Output of a DFT surrogate for possibly hypothetical materials

* amorphous SiO2/HfO2 with an oxide layer of 50% Al and 50% Gd: ML-DFT (r2SCAN) (remark: a learned potential made the glass; this method failed a lab check; the HfO2 is largely crystalline) change in threshold voltage -0.207 V
* Ag$_3$PdAu$_2$In$_3$ (P$\bar{6}$2m, hexagonal): ML-DFT (r2SCAN) bulk modulus K 103 GPa
* TlAu$_3$S$_2$(110) surface (Ima2, orthorhombic): ML-DFT (r2SCAN) ionization potential (IP) 5.28 eV
* non-crystalline Ta$_{0.24}$Ag$_{0.12}$Ge$_{0.16}$Te$_{0.48}$: ML-r²SCAN+rVV10 (remark: a learned potential made the glass) formation energy -0.09 eV/atom
* BaSi3As12 (Pnnm): ML-r²SCAN+rVV10 estimated band gap 0.87 eV
* MgRh$_2$Ni$_2$ (Imma, orthorhombic): ML-DFT (r2SCAN) estimated band gap 0.00 eV
* amorphous SiO2/HfO2 with an oxide layer of 75% B and 25% Te: ML-DFT (r2SCAN) (remark: a learned potential made the glass; this method failed a lab check; the HfO2 is largely crystalline) change in threshold voltage -0.567 V
* NaMg$_2$GaS$_4$ (I$\bar{4}$2m, tetragonal): ML-DFT (r2SCAN) κ$_L$ (avg., isotopically pure, 300 K, r2SCAN-BTE) 6.9 W/(m K)
* CaTe(100) on a Cu$_2$CdGeSe$_4$(001) substrate: ML-r²SCAN+rVV10 with HSE06 band edges barrier height for holes going from CaTe to Cu$_2$CdGeSe$_4$ 0.05 eV
* YAg2ScS4 (P2/m), (10-1) surface: ML-RPBE RPBE adsorption energy of C 4.44 eV
* film of Ga$_3$Co on SiO$_2$: ML-DFT (r2SCAN) (remark: a learned potential made the glass) unrelaxed work of separation 0.06 J m-2
* barium tetrafluoroborate (C2/m, monoclinic), Cu interstitial (Cu$_\text{i}$), growth conditions giving the lowest defect formation energy: ML-r²SCAN with HSE06 band edges (remark: further charges may be stable) defect formation energy with E$_F$ halfway between the VBM and CBM 2.01 eV
* film of Hf$_3$Pd on Al$_2$O$_3$: ML-DFT (r2SCAN) (remark: a learned potential made the glass) unrelaxed work of separation 3.47 J m-2
* amorphous Fe73Cr13B14: ML-DFT (r2SCAN) (remark: a learned potential made the glass) ρ 7.30 g/cc
* LaZn/InGaAs$_2$(001) Schottky junction: ML-DFT (r2SCAN) specific interfacial energy -1.96 J m-2
* Fm-3m NbN(100) on P21/c HfO2(111): ML-r²SCAN+rVV10 (remark: this method failed a lab check) work per unit area to separate the interface into two free surfaces 1.67 J m-2
* MgF$_2$(110) on a LaYO$_3$(001) substrate: ML-r²SCAN+rVV10 with HSE06 band edges barrier height for holes going from MgF$_2$ to LaYO$_3$ -3.55 eV
* marcasite-type osmium ditelluride, Cl replacing Te (Cl$_\text{Te}$): ML-hybrid DFT (HSE06) (remark: further charges may be stable) (0/+) CTL above the VBM 0.51 eV
* Pd with O in solid solution (550 K): ML-DFT (r2SCAN) free energy of solute segregation to grain boundaries -0.57 eV
* SrBi$_2$Ta$_2$O$_9$(110) on a rhombohedral Al$_2$O$_3$(11$\bar{2}$3) substrate: ML-r²SCAN+rVV10 with HSE06 band edges barrier height for holes going from SrBi$_2$Ta$_2$O$_9$ to Al$_2$O$_3$ 0.33 eV
* MnIr (P4/mmm): ML-DFT (r2SCAN) (remark: without LO-TO splitting) highest phonon wavenumber at q = 0 (without LO–TO splitting) 234 cm⁻¹
* Pt(111) on top of S-ended Ti$_2$SC(0001): ML-r²SCAN+rVV10 (remark: this method failed a lab check) reversible work per unit area to separate the interface into two free surfaces 1.95 J m-2
* MgHgTe2 (P-4m2), (001) surface, from the bulk band edges: ML-r²SCAN+rVV10 ionization potential (IP) 5.53 eV
* La$_8$O$_{13}$ (R$\bar{3}$, rhombohedral): ML-DFT (r2SCAN) κ$_L$ (avg., isotopically pure, 300 K, r2SCAN-BTE) 3.11 W/(m K)